{"formula": "(10-13) trigonal Ti2TaO2F surface", "sg": "P3121", "xc": "ML-r2SCAN meta-GGA", "work function φ [eV]": 3.6}
{"formula": "cubic Ac2Ti2O7", "sg": "Fd-3m", "case": "vacancy on the titanium sublattice", "xc": "ML-HSE06 hybrid DFT", "remark": "further charges may be stable", "trap level Et − Ev (+1/0) [eV]": 1.4}
{"formula": "rhombohedral ScTa2SiC", "sg": "R3m", "xc": "ML-r2SCAN meta-GGA", "modulus of rigidity [GPa]": 100}
{"formula": "CdAl2SeS3", "sg": "P1", "xc": "ML-r2SCAN meta-GGA", "r2SCAN-calculated ε_inf": 4.9}